Output of a DFT surrogate for known or invented materials (not first-principles results)

crystal & space group & theory & remark & result \\
\hline
amorphous 60La2O3·23Ta2O5·17Nb2O5 & - & ML-r²SCAN+rVV10 & a learned potential made the glass & bond length averaged over all bonds 2.319 Å \\
F16H16ClMnAs2O3 & P21, monoclinic & ML-r²SCAN+rVV10 & - & separation of the two highest valence bands in the VBM spin channel 0.013 eV \\